junction between AlxGa1−xSb (x = 0.5625) and In0.625Ga0.375As0.6875Sb0.3125 on GaSb(001)
functional: ML-HSE06+SOC
remark: this method failed a lab check
electron barrier from Al0.5625Ga0.4375Sb into In0.625Ga0.375As0.6875Sb0.3125: -1.16 eV

junction between InxAl1−xN (x = 0.0625) and InxGa1−xN (x = 0.3125) on ZnO(0001)
functional: ML-HSE06+SOC
remark: this method failed a lab check
electron barrier from In0.0625Al0.9375N into In0.3125Ga0.6875N: -1.58 eV

junction between AlxGa1−xAs (x = 0.4375) and Al0.3125Ga0.6875As0.25Sb0.75 on ZnS0.25Te0.75(001)
functional: ML-HSE06+SOC
remark: this method failed a lab check
electron barrier from Al0.4375Ga0.5625As into Al0.3125Ga0.6875As0.25Sb0.75: 0.30 eV

junction between HgxCd1−xS (x = 0.375) and Al0.1875Ga0.8125As0.5625Sb0.4375 on In0.375Al0.625As(001)
functional: ML-HSE06+SOC
remark: this method failed a lab check
electron barrier from Hg0.375Cd0.625S into Al0.1875Ga0.8125As0.5625Sb0.4375: 0.99 eV